triclinic N10H13Cl3S2Te (P-1, triclinic)
functional: ML-r2SCAN+rVV10
predicted energy band gap: 2.9 eV

a-As11S89
functional: ML-HSE06
remark: a learned potential made the glass
predicted energy gap excluding band tails: 3.1 eV

FrMg4Sb3 (P4/mmm)
functional: ML-r2SCAN+rVV10
electron effective mass: 0.3 m_e

cubic Si(100) covered by tetragonal Pb2ZrTiO6(110) [perovskite (100)], coincidence cell 2
functional: ML-r2SCAN+rVV10 with HSE06 band edges
VBO (Pb2ZrTiO6 − Si): -2.3 eV